Task: estimate the ML model of a learned potential result for Si₀.₄₈Al₀.₃₉Sc₀.₁₃Ox glass.
Answer: dens. 2.59 g/cc

Q: What does an ML model of a learned potential give for Ge₀.₃₁Se₀.₂₆Sb₀.₁₇Si₀.₁₅Te₀.₁₁ glass?
A: The dens. is 4.63 g/cc.

Task: estimate the ML model of a learned potential result for Se₀.₅₄Si₀.₃₆Te₀.₀₆Ge₀.₀₄ glass.
Answer: dens. 3.26 g/cc

Q: What does an ML model of a learned potential give for S₀.₃₉As₀.₃₅Ge₀.₂₆ glass?
A: The dens. is 3.60 g/cc.